Values estimated by a neural network (not simulated directly).

ML-r²SCAN+rVV10 with HSE06 band edges gives Pm-3m NiAl(110) on I-4 ZnAl2Se4(100) (remark: this method failed a lab check) an electron barrier of 1.64 eV.
ML-r²SCAN and r²SCAN+rVV10 gives Ba2PrInTe5 [Cmc2_1, orthorhombic] a static permittivity of 14.8.
ML-hybrid DFT (HSE06) predicts that Sr2NiAuC [P4/mmm, tetragonal] has a predicted band gap of 0.00 eV.
ML-DFT (r2SCAN) gives Mg5Sc3NiPt [P-3] a plasma frequency of 3.10 eV.
an ML model of the study of adsorption in HSE06 (starting from r²SCAN+rVV10's structures) gives the (001) surface of MgAl2SiN4 [I-42m] an adsorption energy of S by HSE06 of -1.20 eV.
ML-DFT (r2SCAN) predicts that Ir6BSb2 [C2/m] has a plasma frequency of 3.08 eV.
ML-DFT (r2SCAN) predicts that Rh10TaNb9O40 [C2, monoclinic] has an electronic permittivity by r2SCAN of 8.4.
ML-DFT (r2SCAN) predicts that HfB2 on InGaP2(001) has an interface energy of 1.45 J/m².
ML-DFT (r2SCAN) predicts that the (0 0 1) surface plane of U2Ni3Ga [Cm, monoclinic] has a surface energy of 1.59 J/m².
ML-DFT (r2SCAN) gives Mg2Nb6Sr [P-1] a bulk modulus of 74 GPa.
ML-DFT (r2SCAN) predicts that the (0001) surface plane of HoW6Ge6 [P6/mmm, hexagonal] has an adsorption energy of N by r2SCAN of -1.50 eV.
ML-DFT (r2SCAN) predicts that LaNi2Mg2 [P4/nmm] has a plasma frequency of 3.84 eV.
ML-r²SCAN+U gives Ca2NiTiO6 [R-3, rhombohedral] (at 300 K) an isotopically pure lattice thermal conductivity of 3.3 W/(m K).
ML-r²SCAN+rVV10 predicts that amorphous In39Se26Te24Sb11 (remark: a learned potential made the glass) has a Young's modulus of 31.4 GPa.
ML-DFT (PBEsol) predicts that the (1 9 0) surface plane of Ti3O [Cmc2_1, orthorhombic] has a work function of 3.69 eV.
ML-DFT (r2SCAN) gives a neutral Sr vacancy in strontium magnesium fluoride [Pccn, orthorhombic] (Sr-rich) a defect formation energy of 14.99 eV.
ML-DFT (r2SCAN) gives Ca3Al4Te2Se7 [P1] a static permittivity of 12.1.
ML-DFT (r2SCAN) gives the (1 3 1) surface plane of Ca2Pt8Al [Amm2, orthorhombic] a surface energy of 1.52 J/m².
an ML model of the study of adsorption in HSE06+D4 (starting from r²SCAN's structures) predicts that the (10-10) surface plane of Pd3InC2 [P6_3/mmc, hexagonal] has an adsorption energy of N by HSE06+D4 of 0.85 eV.
ML-r²SCAN+rVV10 gives P-3m1 BaMg2P2(0001) on Fm-3m NaBr(100) (remark: this method failed a lab check) a work of separation of 0.48 J/m².
ML-DFT (r2SCAN) gives Na2Ga4O7 [P-31m, trigonal] a predicted band gap of 3.51 eV.
ML-r²SCAN+rVV10 gives amorphous Si28Ge24Te26Se22 (remark: a learned potential made the glass) a formation energy of -0.04 eV/atom.
ML-HSE06 with spin–orbit coupling predicts that Si0.5Ge0.4375Sn0.0625/Si0.53125Ge0.46875 on GaAs(001) (remark: this method failed a lab check) has an electron barrier from the first layer into the second of -0.11 eV.
ML-DFT (PBEsol) predicts that the (1 1 1) surface plane of Mn2PdS4 [Fd-3m, cubic] has a work function of 4.92 eV.
ML-DFT (r2SCAN) gives the V–Re antisite pair in La2Dy2V4Re2O23 [I4/m, tetragonal] (charge: 0) an energy to exchange two nearby atoms of 1.90 eV.
ML-r²SCAN+rVV10 with HSE06 band edges gives Ti3AlN(110) [Pm-3m] on top of HfSe2(0001) [P-3m1] (remark: this method failed a lab check) an electron barrier of 0.16 eV.
ML-r²SCAN+U+rVV10 predicts that MgSn2(BO3)2 [C2/m] (remark: without LO-TO splitting) has a top optical phonon of 1310 cm⁻¹.
ML-r²SCAN+rVV10 with HSE06 band edges predicts that a SrS2(100) [I4/mcm]/Ge(111) [Fd-3m] heterostructure, lattice match 3 has a valence offset (film less substrate) of -0.98 eV.
ML-r²SCAN+rVV10 with HSE06 band edges gives monolayer MoTe2 on 1T-TaSe2 (remark: this method failed a lab check) an electron barrier of 1.08 eV.
ML-DFT (r2SCAN) gives Ru2P on β-Ga2O3(010) an interface energy of 1.70 J/m².
ML-DFT (r2SCAN) gives amorphous Te53Ge30Se17 (remark: a learned potential made the glass) a static dielectric constant of 20.7.
ML-r²SCAN+rVV10 predicts that C18H16ClAsO [P2_1, monoclinic] has a mean electron mass of 5.9 electron masses.